Surrogate-model predictions

Crystal, Theory, Remark, Work of separation [J/m²]
interface between Ti(0001) and W5Si3(101), estimated r2SCAN+rVV10, "this method has passed no lab check, and failed one on pairs that react", 4.9
α-Co2Si(100) deposited on orthorhombic ZnSiN2(010), estimated r2SCAN+rVV10, this method failed a lab check: work of separation, 2.8
B3 BeTe(100) deposited on tetragonal SnF4(001), estimated r2SCAN+rVV10, -, 1.2
P-62m Pd2Ge(10-10) on P4/mmm NbIr(101), estimated r2SCAN+rVV10, -, 3.5
rhombohedral perovskite PrAlO3(10-14) deposited on SiC(110) [F-43m], estimated r2SCAN+rVV10, -, 2.9
cubic Laves phase PrMg2(110) deposited on hexagonal AgCoO2(10-10), estimated r2SCAN+rVV10, this method failed a lab check: work of separation, 2.9
cubic ThN(100) deposited on cubic YPd3(100), estimated r2SCAN+rVV10, -, 3.2
P4/mmm FeNi(101) on Pm-3m Ni3Si(110), estimated r2SCAN+rVV10, -, 4.4
cubic RuAl(110) deposited on cubic Nb3Pt(110), estimated r2SCAN+rVV10, -, 4.7
interface between Pb(001) and LaInO3(001), estimated r2SCAN+rVV10, this method failed a lab check: a work of adhesion's change between two substrates, 0.6
cubic HoTl(110) deposited on B2 NdHg(110), estimated r2SCAN+rVV10, -, 2.1
interface between Be(0001) and Nb2O5(111), estimated r2SCAN+rVV10, this method failed a lab check: a work of adhesion's change between two substrates, 1.3
F-43m InSb(100) on Immm RbO(011), estimated r2SCAN+rVV10, -, 0.3
interface between NiAl(110) and GaN(10−10), estimated r2SCAN+rVV10, this method failed its lab check, 1.9
orthorhombic SrCaSn(100) deposited on hexagonal PbI2(0001), estimated r2SCAN+rVV10, -, 0.4
rhombohedral Ti5Al2C3(0001) deposited on cubic ScPt(110), estimated r2SCAN+rVV10, -, 3.4
hexagonal YSi2(10-11) deposited on α-CaF2(110), estimated r2SCAN+rVV10, this method failed a lab check: work of separation, 0.7
orthorhombic IrGe(001) deposited on hexagonal Tm(10-10), estimated r2SCAN+rVV10, -, 4.4
hexagonal Co(10-11) deposited on fcc Cu(110), estimated r2SCAN+rVV10, -, 3.5
cubic TmAu(100) deposited on rhombohedral NaYS2(10-14), estimated r2SCAN+rVV10, this method failed a lab check: work of separation, 1.1
MgCu2-type HfMo2(100) deposited on orthorhombic LaBO3(100), estimated r2SCAN+rVV10, this method failed a lab check: work of separation, 1.7
interface between Tl(0001) and WO2(111), estimated r2SCAN+rVV10, "this method has passed no lab check, and failed one on pairs that react", 0.8
orthorhombic LaRhO3(110) deposited on orthorhombic Sr2Sn(100), estimated r2SCAN+rVV10, -, 2.4
rhombohedral Sr2NBr(0001) deposited on tetragonal Sr2TiO4(001), estimated r2SCAN+rVV10, -, 0.3
high-temperature BaSiO3(001) deposited on tetragonal TlInTe2(211), estimated r2SCAN+rVV10, -, 0.4
Pm-3m Ti3AlN(100) on I4/m Ba2CaWO6(001), estimated r2SCAN+rVV10, this method failed a lab check: work of separation, 2.9
Pm-3m ScAl3(100) on Pnma SrCaGe(001), estimated r2SCAN+rVV10, this method failed a lab check: work of separation, 1.3
CsCl-type TbMg(100) deposited on cubic TiN(100), estimated r2SCAN+rVV10, -, 2.1
cubic Yb(111) deposited on A15 Nb3Au(111), estimated r2SCAN+rVV10, -, 2.7
P63/mmc TiSe(10-10) on Pnnm Pd2B(010), estimated r2SCAN+rVV10, -, 1.4
hexagonal Ru(0001) deposited on B1 LiF(100), estimated r2SCAN+rVV10, this method failed a lab check: work of separation, 0.3
cubic perovskite SrMnO3(100) deposited on rhombohedral perovskite PrAlO3(01-12), estimated r2SCAN+rVV10, -, 2.4